Machine-learning estimates for real and hypothetical materials (not simulated directly).

When SrTm4Zr4SnN10 (P4/mmm) is calculated with ML-r2SCAN, the DOS at the Fermi level is 0.13 per eV per atom.
We ran ML-r2SCAN on Sr6Mn5O15 (C2) and found that its tensile modulus is 152 GPa.
When Au8Ni (Fmm2) is calculated with ML-r2SCAN, the 12 component of the elastic stiffness tensor in Voigt notation is 138 GPa.
When Sc2Pd3Ag4 (C2/m) is calculated with ML-r2SCAN, the reflectance R(λ_dip) is 44 %.
We ran ML-r2SCAN on Mn24SiPt7N7 (P21/m) and found that its absorption cross section per unit volume of a small sphere in water from 400 to 700 nm is 14 μm²/μm³.
We ran ML-r2SCAN with spin–orbit coupling on monoclinic Rb2KInF6 and found that its conduction-band spin splitting Δc is 0 meV.
When a neutral S vacancy in Cd3BeS4 (I-42m) (S-rich) is calculated with ML-r2SCAN+rVV10, the total moment difference (final − initial) is 0.0 Bohr magnetons.
We ran ML-r2SCAN on W6Ni6C (Fd-3m) and found that its transport spin polarisation is 3 %.